1. cubic ScAlF6 [Fm-3m, no. 225]: ML-r²SCAN electronic part of the relative permittivity at the r²SCAN level 2.02
2. triclinic ordered Mg0.2Zn0.8SiAs2 [P1, no. 1]: ML-r2SCANh clamped-ion dielectric permittivity ε(∞) 9.8
3. rhombohedral Ga3ZrO6 [R-3, no. 148]: ML-r²SCAN clamped-ion dielectric permittivity ε(∞) 4.62
4. tetragonal YNaMgF6 [P42nm, no. 102]: ML-HSE06 clamped-ion dielectric permittivity ε(∞) 1.93
5. triclinic ZnAl2Pt3S10 [P-1, no. 2]: ML-r²SCAN clamped-ion dielectric permittivity ε(∞) 8.5
6. VCu3Ag3PSe8 [P-4m2]: ML-r2SCANh clamped-ion dielectric permittivity ε(∞) 7.90
7. monoclinic KC12P2H8Cl [C2, no. 5]: ML-r2SCAN and r2SCAN+rVV10 clamped-ion dielectric permittivity ε(∞) 3.31
8. monoclinic La2MgGeO6 [P21/c, no. 14]: ML-r²SCAN electronic part of the relative permittivity at the r²SCAN level 4.32
9. rhombohedral Ag2BaGeS4 [R3, no. 146]: ML-r²SCAN clamped-ion dielectric permittivity ε(∞) 5.88
10. orthorhombic Rb2Hg3Se4 [Ibam, no. 72]: ML-r2SCAN and r2SCAN+rVV10 clamped-ion dielectric permittivity ε(∞) 5.85
11. monoclinic BaCd3S4 [P2/c, no. 13]: ML-HSE06 clamped-ion dielectric permittivity ε(∞) 5.57
12. Ga2Te2Se [Cc]: ML-HSE06 clamped-ion dielectric permittivity ε(∞) 8.02
13. triclinic ordered CaMg1.5Hg0.5Sb0.5As1.5 [P-1, no. 2]: ML-r2SCANh clamped-ion dielectric permittivity ε(∞) 9.1
14. triclinic Sn4B4PtO12 [P1, no. 1]: ML-r²SCAN clamped-ion dielectric permittivity ε(∞) 4.53
15. rhombohedral nitrate of soda [R3m, no. 160]: ML-HSE06 clamped-ion dielectric permittivity ε(∞) 2.10
16. monoclinic Ga3AcN4 [Cm, no. 8]: ML-r²SCAN clamped-ion dielectric permittivity ε(∞) 6.35
17. rhombohedral LuInO3 [R-3, no. 148]: ML-r²SCAN electronic part of the relative permittivity at the r²SCAN level 4.11
18. monoclinic NaSr(SO4)F [C2/c, no. 15]: ML-HSE06 clamped-ion dielectric permittivity ε(∞) 2.30
19. monoclinic GeAsP [P21, no. 4]: ML-r2SCAN and r2SCAN+rVV10 clamped-ion dielectric permittivity ε(∞) 12.0
20. orthorhombic Pt2TiO6 [Pmn21, no. 31]: ML-HSE06 clamped-ion dielectric permittivity ε(∞) 7.67
21. monoclinic Rb2IrH7 [P21/c, no. 14]: ML-r²SCAN electronic part of the relative permittivity at the r²SCAN level 2.82
22. triclinic Li2MgCdPbO6 [P-1, no. 2]: ML-r²SCAN clamped-ion dielectric permittivity ε(∞) 4.60
23. triclinic IrAs2O7 [P-1, no. 2]: ML-r2SCAN and HSE06 clamped-ion dielectric permittivity ε(∞) 4.01
24. monoclinic Li2CoO3 [C2/m, no. 12]: ML-r2SCAN+U and HSE06 clamped-ion dielectric permittivity ε(∞) 5.65
25. AgAl(PO4)2 [C2/m]: ML-r2SCAN+U and HSE06 clamped-ion dielectric permittivity ε(∞) 3.95
26. rhombohedral KGdS2 [R-3m, no. 166]: ML-r²SCAN clamped-ion dielectric permittivity ε(∞) 4.59
27. trigonal CsLaGaF7 [P3m1, no. 156]: ML-r²SCAN clamped-ion dielectric permittivity ε(∞) 2.27
28. TiO(AsO4) [P212121]: ML-r2SCAN+U and HSE06 clamped-ion dielectric permittivity ε(∞) 3.57
29. hexagonal La3MnInS7 [P63, no. 173]: ML-HSE06 clamped-ion dielectric permittivity ε(∞) 6.26
30. orthorhombic Ba2MnTe3 [Pnma, no. 62]: ML-r²SCAN electronic part of the relative permittivity at the r²SCAN level 6.22
31. monoclinic calcium heptafluorotantalate [P21/m, no. 11]: ML-HSE06 clamped-ion dielectric permittivity ε(∞) 2.35
32. orthorhombic SrPO7F2 [Pmmn, no. 59]: ML-PBEsol+U clamped-ion dielectric permittivity ε(∞) 2.97